Estimated by a model fitted to DFT

Co$_2$MnGe(100) (Fm$\bar{3}$m) on a V$_3$Si(100) (Pm$\bar{3}$n) substrate; ML-r2SCAN+rVV10; work of separation per unit area: 5 J/m²
Sn$_2$S$_3$(001) (Pnma) on a BN(0001) (P6$_3$/mmc) substrate; ML-r2SCAN+rVV10; work of separation per unit area: 0.2 J/m²
Gd$_2$BiO$_2$(101) (I4/mmm) on a Ni$_3$Sn$_4$(20$\bar{1}$) (C2/m) substrate; ML-r2SCAN+rVV10; work of separation per unit area: 1.6 J/m²
Sb(01$\bar{1}$5) (R$\bar{3}$m) on an AgGaTe$_2$(110) (I$\bar{4}$2d) substrate; ML-r2SCAN+rVV10 (remark: this method failed a lab check: work of separation); work of separation per unit area: 0.4 J/m²
NdHg(110) (Pm$\bar{3}$m) on a RuAl(110) (Pm$\bar{3}$m) substrate; ML-r2SCAN+rVV10; work of separation per unit area: 2.9 J/m²
BaMg$_2$Bi$_2$(0001) (P$\bar{3}$m1) on a CaS(100) (Fm$\bar{3}$m) substrate; ML-r2SCAN+rVV10; work of separation per unit area: 0.8 J/m²
Sr(10$\bar{1}$1) (P6$_3$/mmc) on an In(110) (I4/mmm) substrate; ML-r2SCAN+rVV10; work of separation per unit area: 1.5 J/m²
CuAl(001) (C2/m) on an OsP$_2$(101) (Pnnm) substrate; ML-r2SCAN+rVV10 (remark: this method failed a lab check: work of separation); work of separation per unit area: 2.6 J/m²